Estimates for ideal, clean interfaces

When P42/mnm IrO2(100) on Pnma Pt2Ge3(100) is calculated with surrogate r²SCAN+rVV10, the work of separation is 2.7 J/m².
When orthorhombic Cu₂SnTe₃(121) grown on hexagonal MoN(112̄0) is calculated with surrogate r²SCAN+rVV10, the work of separation is 1.9 J/m².
We ran surrogate r²SCAN+rVV10 on Im-3m Ir3Ge7(110) on P4/mmm FePt(101) and found that its work of separation is 2.8 J/m².
We ran surrogate r²SCAN+rVV10 on cubic Xe(100) grown on cubic CdS(110) and found that its work of separation is 0.2 J/m².
When monoclinic NbAs₂(201̄) grown on tetragonal Sr₄P₂O(101) is calculated with surrogate r²SCAN+rVV10 (remark: this method failed a lab check: work of separation), the work of separation is 1.1 J/m².
When cubic Sc₃InN(110) grown on NaCl-type ThGe(100) is calculated with surrogate r²SCAN+rVV10, the work of separation is 1.7 J/m².
We ran surrogate r²SCAN+rVV10 on tetragonal CoPt(001) grown on tetragonal Y₂BiO₂(101) and found that its work of separation is 2.1 J/m².
We ran surrogate r²SCAN+rVV10 on Im-3m Ta(110) on Cmcm ScSi(111) and found that its work of separation is 3.6 J/m².
When hexagonal CuS(0001) grown on hexagonal Nd(0001) is calculated with surrogate r²SCAN+rVV10, the work of separation is 4.4 J/m².
When antiperovskite Sr₃BiN(110) grown on trigonal SrZn₂P₂(0001) is calculated with surrogate r²SCAN+rVV10, the work of separation is 1.2 J/m².
We ran surrogate r²SCAN+rVV10 on the interface between TiAl(101) and WO₃(010) (remark: this method failed a lab check: a work of adhesion's change between two substrates) and found that its work of separation is 2.7 J/m².
We ran surrogate r²SCAN+rVV10 on bcc Mo(100) grown on rhombohedral HgIn(101̄4) and found that its work of separation is 3 J/m².